Estimates, from a fitted model

# ML-estimated fundamental gap [electron-volts]; ML-estimated high-frequency relative permittivity; ML-estimated shear modulus [GPa]; ML-estimated Debye temperature [K]
Sr2SiO3F2, 6.96 2.55 41.7 425
Cs3Au2Br9, 1.68 6.0 5.5 106
Ca2Hf7O15.98N0.02, 5.61 4.09 95 470
AgGaTeS, 1.88 7.3 18.4 205
K2TaCuS4, 2.93 4.09 9.7 187
Ba3GaS4F (Pnma), 3.60 4.52 26.1 248
RbCdP, 0.99 7.7 20.2 226
As0.9O0.1S (C2/c, #15), 2.32 6.5 8.4 183